Properties predicted by machine learning (not calculations)

ML-DFT (r2SCAN) gives Fe$_{4}$Co$_{11}$Al$_{3}$ (Pm$\bar{3}$m) an interband ε$_{2}$ at 1.5 eV of 21.5. ML-DFT (r2SCAN) gives VNbRu4Si2 (R-3m) an interband ε$_{2}$ at 1.5 eV of 21.5. ML-DFT (r2SCAN) gives MgZr$_{2}$Pd$_{3}$ (P4/mmm) an interband ε$_{2}$ at 1.5 eV of 14.5. ML-DFT (r2SCAN) predicts that TaFePtAu (P2/m) has an interband ε$_{2}$ at 1.5 eV of 29.2.